Estimated by a model fitted to DFT

Calculations on a film of cubic FeRh (110) on orthorhombic Zn<sub>2</sub>SnO<sub>4</sub> (001) [spinel (100)] with estimated r2SCAN+rVV10 (remark: this method failed a lab check: work of separation) yield a work of separation per unit area of 2.2 J/m^2.
Calculations on a film of cubic Mo<sub>3</sub>Ga (100) on β-W (100) with estimated r2SCAN+rVV10 yield a work of separation per unit area of 6.4 J/m^2.
With estimated r2SCAN+rVV10, we obtain for CaMoO<sub>4</sub> (001) with a Co (0001) overlayer (remark: this method failed a lab check: a work of adhesion's change between two substrates) an interface separation energy of 1.1 J/m^2.
Calculations on a film of tetragonal BAsO<sub>4</sub> (100) on β-BeO<sub>2</sub>H<sub>2</sub> (001) with estimated r2SCAN+rVV10 yield a work of separation per unit area of 0.7 J/m^2.